Compound, Symmetry, Case, Functional, Surface energy [J/m2]
AgMg₂AlSe₄ (110), "I4̄2m, no. 121", -, ML-DFT-r2SCAN, 0.51
Ca2CuGe2, C2/m, (10-1) surface, ML-DFT-r2SCAN, 0.86